Machine-learning estimates, not calculations

We ran ML-estimated r2SCAN+rVV10 on Ta(110) in contact with NbB(010) (CrB type) (remark: this method has passed no lab check, and failed one on pairs that react) and found that its work of separation is 4.76 J/m². We ran ML-estimated r2SCAN+rVV10 on ThRh3(110) [Pm-3m] deposited on Sr4As2O(001) [I4/mmm] (remark: this method failed a lab check: work of separation) and found that its work of separation is 2.14 J/m².